Estimates for ideal, clean interfaces

At the ML-r2SCAN+rVV10 level, a V(110)/Ta3N5(110) (pseudobrookite type) stack (remark: this method failed its lab check) shows an ideal work of separation (W_sep) of 3.8 J/m². At the ML-r2SCAN+rVV10 level, a Mg(0001)/NiSi2(110) (fluorite type) stack (remark: this method has passed no lab check, and failed one on pairs that react) shows an ideal work of separation (W_sep) of 1.79 J/m². According to ML-r2SCAN+rVV10, a Zr2Si(001) [I4/mcm]/TiAl(101) [P4/mmm] junction has a separation work of 3.36 J/m². At the ML-r2SCAN+rVV10 level, a PdCoO2(0001) [R-3m]/CdCl2(0001) [R-3m] junction (remark: this method failed a lab check: work of separation) shows a separation work of 1.18 J/m². According to ML-r2SCAN+rVV10, a Pt(111)/Nb-ended Nb2AlC(0001) (211 MAX type) stack (remark: this method has passed no lab check, and failed one on pairs that react) has an ideal work of separation (W_sep) of 6.05 J/m². According to ML-r2SCAN+rVV10, a VIr3(100) [Pm-3m]/SiGe(110) [F-43m] junction (remark: this method failed a lab check: work of separation) has a separation work of 4.49 J/m². According to ML-r2SCAN+rVV10, P42/mnm TaO2(101) on Pnnm RuP2(001) (remark: this method failed a lab check: work of separation) has a separation work of 2.34 J/m². According to ML-r2SCAN+rVV10, I41/amd Sn(100) on Im-3m Ta(110) has a separation work of 3.01 J/m².